Neural-network predictions for known or invented materials (not first-principles results).

Within ML-r2SCAN meta-GGA, La₃Ga₄Al₇ (C2/m) is found to have a bulk modulus of 74 GPa.

Within ML-r2SCAN meta-GGA, TlZnAsO₄ (P2₁) is found to have a shear modulus of 16.2 GPa.

Within ML-HSE06 hybrid DFT, Na3Co3Bi2 (P4/nmm) is found to have an estimated band gap of 0.00 eV.

Ba₂GaAsP (Pmmn) was studied in ML-HSE06 hybrid DFT, where its estimated band gap equals 0.00 eV.

Within ML-r²SCAN+rVV10, the (110) surface of GaHf3C4 (Pm-3m) is found to have a work function of 4.21 eV.

Within ML-r2SCAN meta-GGA, YAuGa₆ (P6̄m2) is found to have an estimated band gap of 0.00 eV.

A neutral O vacancy (VO) in OIr₃Si₇ (R3̄c) (O-rich) was studied in ML-r2SCAN meta-GGA, where its formation energy equals 3.54 eV.

O-site C (CO) in matlockite-type NdOCl was studied in ML-r²SCAN with HSE06 band edges (remark: further charges may be stable; 4f levels left out), where its transition level above valence band (0/-1) equals 3.49 eV.

a CaIn/a-SiO₂ stack was studied in ML-r2SCAN meta-GGA (remark: a learned potential made the glass), where its unrelaxed work of separation equals 1.98 J/m².

a (101̄0)-oriented Rh₂CuB surface (P6₃/mmc) was studied in ML-r2SCAN meta-GGA, where its surface energy equals 1.97 J/m².

Within ML-r²SCAN+rVV10, from the Fermi surface, Ba₄Bi₈Sb₃As₇ (Amm2) is found to have a mean plasma frequency of 2.69 eV.

Within ML-r2SCAN meta-GGA, a neutral O vacancy (VO) in Y₆Mg₂ON (Fm3̄m) (O-rich) is found to have a formation energy of 6.89 eV.